Machine-learning estimates, not calculations

With ML-predicted r2SCAN+rVV10, we obtain for tetragonal Pd4Se (110) grown on hexagonal PdTe (0001) a work of separation per unit area of 2.59 J m⁻².
Calculations on P4/nmm PbClF(001) on R-3m Sr3V2O8(0001) with ML-predicted r2SCAN+rVV10 yield a work of separation per unit area of 0.34 J m⁻².
Calculations on Pm-3m Ti3AlC(100) on Fm-3m TaC(100) with ML-predicted r2SCAN+rVV10 yield a work of separation per unit area of 2.89 J m⁻².
Calculations on cubic LaPt2 (111) grown on hexagonal MoN (11-20) with ML-predicted r2SCAN+rVV10 yield a work of separation per unit area of 3.51 J m⁻².
Calculations on cubic ZnTe (110) grown on tetragonal CdZnTe2 (112) [zincblende (110)] with ML-predicted r2SCAN+rVV10 yield a work of separation per unit area of 0.85 J m⁻².
Calculations on I41/a AgTcO4(001) on Pca21 HfO2(100) with ML-predicted r2SCAN+rVV10 yield a work of separation per unit area of 1.78 J m⁻².
With ML-predicted r2SCAN+rVV10, we obtain for tetragonal ZrSiSe (001) grown on cubic Ti3InN (100) a work of separation per unit area of 1.65 J m⁻².
With ML-predicted r2SCAN+rVV10, we obtain for a film of TiN (001) on Si2N2O (010) (sinoite type) (remark: this method failed its lab check) an interface separation energy of 1.82 J m⁻².
Calculations on cubic ScPt (110) grown on tetragonal MgTa2O6 (101) with ML-predicted r2SCAN+rVV10 (remark: this method failed a lab check: work of separation) yield a work of separation per unit area of 1.41 J m⁻².
With ML-predicted r2SCAN+rVV10, we obtain for rhombohedral PdCoO2 (01-12) grown on hexagonal Ti2InN (0001) a work of separation per unit area of 4.56 J m⁻².
Calculations on TiO2 (100) [P42/mnm] grown on rhombohedral BaGeF6 (01-12) with ML-predicted r2SCAN+rVV10 yield a work of separation per unit area of 0.61 J m⁻².
Calculations on cubic MgAg (111) grown on tetragonal LaCuOSe (102) with ML-predicted r2SCAN+rVV10 (remark: this method failed a lab check: work of separation) yield a work of separation per unit area of 1.07 J m⁻².
Calculations on I4/mmm TaNi2(001) on P3121 IrGe4(10-11) with ML-predicted r2SCAN+rVV10 yield a work of separation per unit area of 3.45 J m⁻².
With ML-predicted r2SCAN+rVV10, we obtain for P-421m AgYTe2(100) on P-3m1 CaMg2N2(0001) a work of separation per unit area of 0.38 J m⁻².
Calculations on tetragonal NbAs (103) grown on cubic LaTe (100) with ML-predicted r2SCAN+rVV10 yield a work of separation per unit area of 1.57 J m⁻².
Calculations on orthorhombic YSi (001) grown on cubic BAs (110) with ML-predicted r2SCAN+rVV10 (remark: this method failed a lab check: work of separation) yield a work of separation per unit area of 1.4 J m⁻².
With ML-predicted r2SCAN+rVV10, we obtain for hexagonal YSi2 (10-11) grown on monoclinic MoO2 (100) a work of separation per unit area of 1.36 J m⁻².
With ML-predicted r2SCAN+rVV10, we obtain for cubic Ta (110) grown on cubic Ti3AlC (100) a work of separation per unit area of 4.29 J m⁻².
Calculations on hexagonal Tc (0001) grown on hexagonal AuSn (10-11) with ML-predicted r2SCAN+rVV10 yield a work of separation per unit area of 2.84 J m⁻².
With ML-predicted r2SCAN+rVV10, we obtain for cubic YB6 (110) grown on monoclinic HfTe3 (001) a work of separation per unit area of 1.3 J m⁻².
With ML-predicted r2SCAN+rVV10, we obtain for cubic YPd3 (111) grown on cubic MgO (100) (remark: this method failed a lab check: work of separation) a work of separation per unit area of 1.07 J m⁻².
Calculations on orthorhombic AlInN2 (100) [wurtzite (11-20)] grown on tetragonal BaSrTi2O6 (110) [perovskite (100)] with ML-predicted r2SCAN+rVV10 yield a work of separation per unit area of 2.7 J m⁻².
Calculations on tetragonal Ir3Si (101) grown on tetragonal YSi2 (001) with ML-predicted r2SCAN+rVV10 yield a work of separation per unit area of 4.35 J m⁻².
Calculations on tetragonal V8N (110) grown on cubic SrS (100) with ML-predicted r2SCAN+rVV10 (remark: this method failed a lab check: work of separation) yield a work of separation per unit area of 1.32 J m⁻².
Calculations on Fm-3m LuN(100) on F-43m GaN(110) with ML-predicted r2SCAN+rVV10 yield a work of separation per unit area of 1.14 J m⁻².
With ML-predicted r2SCAN+rVV10, we obtain for cubic Mo (110) grown on rhombohedral NaInS2 (10-14) (remark: this method failed a lab check: work of separation) a work of separation per unit area of 1.99 J m⁻².
With ML-predicted r2SCAN+rVV10, we obtain for tetragonal NbAs (001) grown on hexagonal Re (0001) a work of separation per unit area of 4.94 J m⁻².
Calculations on orthorhombic Nb2B3 (010) grown on cubic CdSe (110) with ML-predicted r2SCAN+rVV10 (remark: this method failed a lab check: work of separation) yield a work of separation per unit area of 2.09 J m⁻².
Calculations on Hf(0001) on SiO2(111) (α-cristobalite structure) with ML-predicted r2SCAN+rVV10 (remark: this method failed a lab check: a work of adhesion's change between two substrates) yield an interface separation energy of 2.16 J m⁻².
Calculations on P63/mmc Hf(10-10) on P-3m1 ZrS2(0001) with ML-predicted r2SCAN+rVV10 (remark: this method failed a lab check: work of separation) yield a work of separation per unit area of 2.23 J m⁻².
With ML-predicted r2SCAN+rVV10, we obtain for R-3m RbPrSe2(10-14) on Fd-3m C(111) a work of separation per unit area of 1.3 J m⁻².
Calculations on tetragonal TaO2 (110) grown on orthorhombic CaH2 (001) with ML-predicted r2SCAN+rVV10 (remark: this method failed a lab check: work of separation) yield a work of separation per unit area of 1.09 J m⁻².